Surrogate-model predictions

Calculations on B migration by the interstitial mechanism in GeO2 (space group P3121) (α-quartz, charge +1) with estimated r2SCAN yield a migration barrier of 1.51 eV.

Calculations on the S_O–C_O center in baddeleyite (ZrO2) with ML-HSE06 yield a pairing energy for neutral defects (energy released on pairing) of 1.53 eV.

With estimated HSE06, we obtain for the Re_In–B_In center in bixbyite In2O3 (space group #206) (remark: shallow levels aren't counted) a transition level ε(+2/+3) measured from the VBM of 2.03 eV.

Calculations on the Si_W–As_Se center in 2H-WSe2 with ML-HSE06 (remark: shallow levels aren't counted) yield a transition level ε(-3/-2) measured from the VBM of 1.37 eV.

With ML-estimated HSE06, we obtain for the v_Hf–S_O center in ordered Hf0.5Zr0.5O2 (space group #7) (alloy with ordered site occupancy) a pairing energy for neutral defects (energy released on pairing) of 6.15 eV.

With ML-estimated HSE06, we obtain for Be on Si's site next to Li on Si's site in beta-Si3N4 (space group P63/m) a pairing energy for neutral defects (energy released on pairing) of 1.43 eV.

With ML-HSE06, we obtain for the W_Ga–Ba_Ga center in β-Ga2O3 a pairing energy for Ba_Ga^{×} + W_Ga^{•••} → (Ba_Ga-W_Ga)^{•••} (energy released on pairing) of 0.25 eV.

Calculations on the Ni_i–As_In center in zinc-blende InP (space group #216) with estimated HSE06 (remark: shallow levels aren't counted) yield a transition level ε(+1/+2) measured from the VBM of 0.51 eV.

With ML-predicted HSE06, we obtain for the Cr_i–Sn_Hf center in baddeleyite-type HfO2 a pairing energy for Sn_Hf^{×} + Cr_i^{••} → (Sn_Hf-Cr_i)^{••} (energy released on pairing) of 0.27 eV.

Calculations on the Co_i–Li_Zn center in InGaZnO4 (space group #10) (alloy with ordered site occupancy) with estimated HSE06 yield a pairing energy for Fermi level at the conduction band minimum (energy released on pairing) of 0.69 eV.

Calculations on Sn migration by the vacancy mechanism in Si (space group Fd-3m) (diamond-cubic, on Si's site, paired with a vacancy of Si, charge -2) with ML-estimated HSE06 yield a migration barrier of 1.63 eV.

With ML-predicted HSE06, we obtain for the O_As–Be_Ga center in CuAu-I ordered In0.5Ga0.5As (space group #115) (alloy with ordered site occupancy) a pairing energy for neutral defects (energy released on pairing) of 1.21 eV.